amorphous Al51Ti32Sc17 oxide / an ML model of a learned potential / density 3.6 g/cm³
amorphous Si79Ta21 oxide / an ML model of a learned potential / density 3.2 g/cm³
amorphous Ge35As7Si11Se47 / an ML model of a learned potential / density 4.3 g/cm³
amorphous Ge23Si11As6Se29Te31 / an ML model of a learned potential / density 4.5 g/cm³
amorphous Si–Ti–O–N (27.8 at.% Si, 7.8 at.% Ti, 50.9 at.% O and 13.5 at.% N) / an ML model of a learned potential / density 2.7 g/cm³
amorphous Si46Sc38Sr16 oxide / an ML model of a learned potential / density 3.2 g/cm³
amorphous Se59Al33La8 oxide / an ML model of a learned potential / density 3.6 g/cm³
amorphous Al–Si–La–O (18.1 at.% Al, 14.8 at.% Si, 4.1 at.% La and 63 at.% O) / an ML model of a learned potential / density 3.0 g/cm³
amorphous GaSiSbTeSe (atomic ratio Ga:Si:Sb:Te:Se = 24:20:13:38:5) / an ML model of a learned potential / density 4.8 g/cm³
amorphous Al–Sr–Si–O (26.1 at.% Al, 7.2 at.% Sr, 6.8 at.% Si and 59.9 at.% O) / an ML model of a learned potential / density 3.1 g/cm³
amorphous Ge37Ga9Si4Te39Se11 / an ML model of a learned potential / density 5.1 g/cm³
amorphous GeSiAsSe (atomic ratio Ge:Si:As:Se = 7:8:14:71) / an ML model of a learned potential / density 3.8 g/cm³
amorphous Si–Al–Ti–O–N (25.7 at.% Si, 8.3 at.% Al, 2.2 at.% Ti, 54.9 at.% O and 8.9 at.% N) / an ML model of a learned potential / density 2.5 g/cm³
amorphous Si–Ta–O–N (23.2 at.% Si, 11.4 at.% Ta, 46.4 at.% O and 19 at.% N) / an ML model of a learned potential / density 4.3 g/cm³
amorphous As15Ga14Te71 / an ML model of a learned potential / density 5.4 g/cm³
amorphous Y–Si–O (18.2 at.% Y, 18.2 at.% Si and 63.6 at.% O) / an ML model of a learned potential / density 3.9 g/cm³
amorphous Si–Al–O–N (24.3 at.% Si, 13.1 at.% Al, 51.3 at.% O and 11.3 at.% N) / an ML model of a learned potential / density 2.6 g/cm³
amorphous GaGeSiS (atomic ratio Ga:Ge:Si:S = 14:14:35:37) / an ML model of a learned potential / density 3.2 g/cm³
amorphous GaAsSe (atomic ratio Ga:As:Se = 8:28:64) / an ML model of a learned potential / density 4.3 g/cm³
amorphous GeAsTeSe (atomic ratio Ge:As:Te:Se = 5:79:3:13) / an ML model of a learned potential / density 4.6 g/cm³
amorphous Ge60As20S20 / an ML model of a learned potential / density 4.4 g/cm³
amorphous Sb64Ca28Y8 oxide / an ML model of a learned potential / density 4.3 g/cm³
amorphous AsTeSe (atomic ratio As:Te:Se = 31:17:52) / an ML model of a learned potential / density 4.6 g/cm³
amorphous Ti–Y–O (20.5 at.% Ti, 15.4 at.% Y and 64.1 at.% O) / an ML model of a learned potential / density 4.8 g/cm³